Estimated by a model fitted to DFT

SrPd2(111) on a BaO(100) substrate / estimated r2SCAN+rVV10 (remark: this method failed a lab check: work of separation) / interfacial work of separation: 0.8 J m-2
Ba2SnO4(001) on an As2S3(010) substrate / estimated r2SCAN+rVV10 / interfacial work of separation: 0.3 J m-2
Fm-3m HfN(100) on P-3m1 MgBe2N2(10-11) / estimated r2SCAN+rVV10 (remark: this method failed a lab check: work of separation) / interfacial work of separation: 0.8 J m-2
BiI3(0001) on a Sr2NBr(0001) substrate / estimated r2SCAN+rVV10 / interfacial work of separation: 0.2 J m-2
fcc Co(110) on a PtAs2(110) substrate / estimated r2SCAN+rVV10 (remark: this method failed a lab check: work of separation) / interfacial work of separation: 2.9 J m-2
I4/mmm Ba3In2O6(001) on Fm-3m BaF2(110) / estimated r2SCAN+rVV10 / interfacial work of separation: 1 J m-2
TiRe(110) on a Bi2Ir2O7(110) substrate / estimated r2SCAN+rVV10 / interfacial work of separation: 4.4 J m-2
Ta(100) on a Ru(10-11) substrate / estimated r2SCAN+rVV10 / interfacial work of separation: 5.4 J m-2